Formula  Method  Remark  Predicted Tauc gap energy E_T [eV]
a-As50Te29Se21  ML-r2SCAN with HSE06's shift  a learned potential made the glass; this method failed a lab check  0.92